Approximate values: calculated results with some random noise added.

The barrier to long-range migration in three dimensions obtained with approximate r2SCAN for migration of the Ag$_\text{Au}$–Va$_\text{Au}$ pair in Au is about 0.5 eV.
System: interstitial H next to interstitial H in zinc-blende InP (F-43m); functional: approximate HSE06; E$_{b}$ for neutral pair from neutral constituents (isolated defects minus complex): about 1.79 eV.
The approximate r2SCAN+rVV10 with HSE06 band edges prediction for the conduction band offset of RbTbS$_{2}$ with respect to InP of the RbTbS$_{2}$(10-14)/InP(110) heterojunction (remark: 4f levels left out) is about 0.89 eV.
Note on a S–Bi defect pair (S$_\text{Ge}$–Bi$_\text{Ge}$) in Ge (remark: a level of Bi_Ge–S_Ge(0) may be missing): E$_{b}$ for neutral pair from neutral constituents (isolated defects minus complex) with approximate HSE06 is 1.80 eV.
Question: For a SmRh(110)/HfSiO$_{4}$(110) junction (remark: this method failed a lab check: work of separation), what is the separation work in approximate r2SCAN+rVV10? Answer: 2.0 J/m^2.
Density functional theory with approximate r2SCAN puts the ΔG$_{seg}$ at grain boundaries for cadmium in silver at 550 K at -0.10 eV.
When the hydrogen interstitial at the interface between In$_{0.5}$Al$_{0.5}$P and the In$_{0.5}$Ga$_{0.5}$P(001) substrate (1.55×10¹⁴ per cm²) is treated with approximate r2SCAN, the change in the band discontinuities ΔE$_{v}$ and ΔE$_{c}$ (In$_{0.5}$Al$_{0.5}$P minus In$_{0.5}$Ga$_{0.5}$P) is 0.0 eV.
For the S-on-Si defect in atomic layer 5 (site 1, next to 4 Si atoms) of the Si/amorphous Ti$_{0.50}$Si$_{0.50}$ junction, sample 17, the electron Schottky barrier shift Δφ$_{Bn}$ at the approximate r2SCAN (VASP, relaxed) level of theory is -0.8 eV.
The table lists the approximate r2SCAN with HSE06 band edges Schottky barrier height for electrons for RhPb/4H-SiC(000-1) (remark: this method failed its lab check) as 1.1 eV.
For aluminum in gold at 700 K, the lowest site segregation energy ΔE$_{seg}$ at the approximate r2SCAN level of theory is about -0.21 eV.
The approximate r2SCAN data give the (1+/0) charge transition level above the VBM for a F–C defect pair (F$_\text{O}$–C$_\text{Si}$) in α-quartz SiO$_{2}$ as 4.0 eV.
The approximate HSE06 result for the metastable (0/1-) charge transition level below the CBM of a H–Ca defect pair (H$_\text{i}$–Ca$_\text{Al}$) in sapphire (Al$_{2}$O$_{3}$) is about 1.58 eV.
